Estimates, from a fitted model

For each compound: ML-estimated volume per atom [Å³]; ML-estimated bulk modulus K [GPa]; ML-estimated ΔH_f [eV/atom]
Be0.1Mn0.9O (beryllium manganese oxide): 11.03 145 -2.08
AlIn5Ti6 intermetallic: 18.68 100 -0.27
Ti2W3MoO13 (titanium tungsten molybdenum oxide) (P21/c, monoclinic): 11.57 177 -2.45
TbPH5CO7 (P-1, triclinic): 10.46 42.0 -1.89
Al1.6O0.015Sb0.4: 21.6 63 -0.04
TeH12PtN4Cl6: 13.64 14.9 -0.42
RbI0.9Cl0.1OF4: 18.10 15.1 -1.77
NaAuSe4O14: 14.80 24.4 -0.74